Predictions of a model fitted to DFT for possibly hypothetical materials (not simulated directly).

Ca<sub>6</sub>IrTe<sub>2</sub> in P-62m; ML-r2SCAN meta-GGA; plasma energy ħω_p 1.50 eV
Mg<sub>2</sub>Ru<sub>3</sub>Rh<sub>6</sub> in P-1; ML-r2SCAN meta-GGA; formation energy from the elements -0.12 eV/atom
β-AlGaO3/β-Al0.75In0.25GaO3 on β-Al1.5Ga0.5O3(−201); an ML model of a dielectric-dependent hybrid + SOC (remark: this method failed a lab check); valence band offset of β-AlGaO<sub>3</sub> with respect to β-Al<sub>0.75</sub>In<sub>0.25</sub>GaO<sub>3</sub> -0.34 eV
ZnGa2S4 in P-3m1, (10-15) surface, from the bulk band edges; ML-HSE06 hybrid DFT; ionization energy 5.91 eV
Cs<sub>2</sub>TlCa<sub>2</sub>F<sub>7</sub> in P-31m; ML-r2SCAN meta-GGA; ion-clamped dielectric constant 2.42
langbeinite-type Rb<sub>2</sub>Ca<sub>2</sub>(SO<sub>4</sub>)<sub>3</sub>, substitutional F on the O site; ML-r²SCAN with HSE06 band edges (remark: further charges may be stable); (0/+) donor level above the valence band 3.50 eV
Sr<sub>6</sub>N<sub>3</sub>Br<sub>2</sub>Cl in P-3m1; ML-r2SCAN meta-GGA; conduction-band effective mass 0.53 m_e
hexagonal Zn(0001) on a NaCl-type LiI(100) substrate; ML-r²SCAN+rVV10 with HSE06 band edges (remark: this method failed a lab check); n-type Schottky barrier 2.71 eV
HfNb<sub>2</sub>O<sub>7</sub> in P2<sub>1</sub>/c; ML-r²SCAN and HSE06; ion-clamped dielectric constant 4.72
AcGe<sub>2</sub>Pb<sub>7</sub> in I2<sub>1</sub>2<sub>1</sub>2<sub>1</sub>, (012) slab; ML-r2SCAN meta-GGA; CH<sub>3</sub> adsorption energy using the regularized-restored SCAN (r²SCAN) functional 0.67 eV
Ca2Co2P2N in C2/m; ML-r2SCAN meta-GGA; modulus of elasticity in shear 59 GPa
NaNbOCl<sub>4</sub> in C2, neutral O monovacancy, O-rich chemical potentials; ML-r2SCAN meta-GGA; energy of formation 5.18 eV
Ir<sub>2</sub>NiSn in I-42m; ML-r2SCAN meta-GGA; formation energy from the elements -0.03 eV/atom
R-3m KLaS2(0001) on Fddd BaAu2P4(001); ML-r²SCAN+rVV10 with HSE06 band edges; valence band offset of KLaS<sub>2</sub> with respect to BaAu<sub>2</sub>P<sub>4</sub> -0.61 eV
La<sub>5</sub>Sb<sub>4</sub>F in Immm, (001) slab; ML-r²SCAN+rVV10; E<sub>vac</sub> − E<sub>F</sub> 2.41 eV
AgMnCl<sub>4</sub> in C2/c; ML-HSE06 hybrid DFT; ion-clamped dielectric constant 4.40